At the ML-r2SCAN+rVV10 with HSE06 band edges level, a hexagonal SrPd5(10-10) contact to olivine-type Ca2GeO4(100) (remark: this method failed a lab check) shows an E_c − E_F at the interface of 1.69 eV.

At the ML-r2SCAN+rVV10 level, amorphous tantalum magnesium oxide (Mg/(Ta+Mg) = 0.16) (remark: a learned potential made the glass) shows a formation energy per atom (E_form) of -3.04 eV/atom.

According to ML-r2SCAN+D4, the (111) surface of RbTlPdI4 (Pmmm) has a surface energy γ of 0.17 J m-2.

At the ML-HSE06 hybrid DFT level, Sr4MgSe5 (I4) shows a clamped-ion dielectric permittivity ε(∞) of 4.89.

At the ML-r2SCAN+rVV10 with HSE06 band edges level, P63/mmc MnTe(0001) on R-3c Fe2O3(0001) shows a valence-band offset (MnTe minus Fe2O3) of 0.59 eV.

At the ML-r2SCAN with HSE06 band edges level, the interface between ZrSi2 and GaN(000-1) (remark: this method failed a lab check) shows an E_c − E_F at the interface of 0.82 eV.

At the ML-r2SCAN meta-GGA level, tetragonal Ca2Rh4ZnSi3 (#115) shows an estimated band gap E_g of 0.00 eV.

According to ML-r2SCAN meta-GGA, rhombohedral Th3ZrGe8Rh8 (#166) has a plasma frequency ω_p of 3.14 eV.

According to ML-r2SCAN meta-GGA, GaSi3N5 (P63/m) has an effective mass of a hole (m*_h) of 1.62 m_e.

According to ML-r2SCAN meta-GGA, monoclinic SrNi4S7 (#14) has an estimated band gap E_g of 0.28 eV.

At the ML-r2SCAN meta-GGA level, monoclinic PtSnBi3 (#12) shows an intrinsic resistivity at 300 K of 62 uOhm cm.

According to ML-HSE06 hybrid DFT, orthorhombic Ba4GdTe2PtO12 (#22) has a clamped-ion dielectric permittivity ε(∞) of 4.38.